Estimates from a network trained on simulations for possibly hypothetical materials (not calculations).

We ran ML-r²SCAN+rVV10 on Ba4SiAs4 (P-43n) and found that its hole effective mass is 1.53 m0. We ran ML-r²SCAN+rVV10 on HgGa2Si6S2 (P-3m1) and found that its hole effective mass is 0.45 m0. We ran ML-r²SCAN+rVV10 on Sn3Ge3Pt2S16 (P-3m1) and found that its hole effective mass is 1.35 m0. We ran ML-DFT (r2SCAN) on Na4Y3InO8 (R-3m) and found that its hole effective mass is 3.10 m0.